Subject: Ca2GeSe4 (space group Pnma) ML-estimated E_g
Hi, the value is 2.1 eV.

Subject: Hf3H5Pt ML-estimated Debye temperature θ_D
Hi, the value is 300 K.

Subject: OGe ML-estimated Debye temperature θ_D
Hi, the value is 303 K.

Subject: Cs0.27Rb0.73SnI3 ML-estimated E_g
Hi, the value is 1.2 eV.

Subject: cubic KSnBr3 (potassium tin tribromide) (Pm-3m) ML-estimated electron affinity χ
Hi, the value is 3.58 eV.

Subject: Yb6Ge8Se21S4 ML-estimated room-temperature thermal conductivity
Hi, the value is 0.00470 W/(cm K).

Subject: KSr2H2I2Br ML-estimated volume modulus
Hi, the value is 17 GPa.

Subject: Cu3KZr2O6 ML-estimated E_g
Hi, the value is 3.4 eV.